Rough figures, taken from calculations and perturbed at random

tetragonal O4 Si1 Zr1 [I41/amd], La-Y pair (La_{Zr}–Y_{Zr}) / approximate HSE06 / complex binding energy (positive means attraction) for (La_{Zr}–Y_{Zr})^{-1} from La_{Zr}^{0} + Y_{Zr}^{-1}: -0.04 eV
zincblende GaP [F-43m], Cd-Zn pair (Cd_{Ga}–Zn_{Ga}) / approximate HSE06 / complex binding energy (positive means attraction) for (Cd_{Ga}–Zn_{Ga})^{-2} from Cd_{Ga}^{-1} + Zn_{Ga}^{-1}: -0.55 eV